Estimates, from a fitted model

compound | ML-estimated enthalpy of formation ΔH_f [eV/atom]
Ca2CrO5 = -2.66
RbNaI2 = -1.59
hexagonal Ge5Rh2 (P63/mmc) = -0.33
Ca0.48Sr0.52F2 = -4.24
NaC0.98Ge0.02NO = -1.04
GaH3 = 0.17
Ni9O17 = -0.79
CaP2 = -0.87
NiLiN2 = -0.16
Ga7AsP6 = -0.50
cubic AuCu3S2 (I4132) = -0.21
CRu2O6 (Cc) = -1.19
TlIn = -0.03
CoRbBr4 = -1.12
ZnH2Cl2O = -1.26
Nd2In2Si4OsO16 = -2.78
SiP3 (R-3m) = -0.17
ZrCo3 = -0.29
triclinic CrSb2Se6 (P-1) = -0.32
Hg5In1.8Sc0.2Se8 (F-43m) = -0.38
Sn3Al5 = 0.01
P2O = -0.86
Li8MgCl2O4 = -2.22
GdAs2 = -1.07